# Surrogate-model predictions for materials that may not exist

[ML-r²SCAN+rVV10] HMo₂SbO₈ in P312: average electron effective mass = 2.24 m0
[ML-HSE06] NaLiFeC₄O₄ in Fddd: predicted electronic band gap = 4.57 eV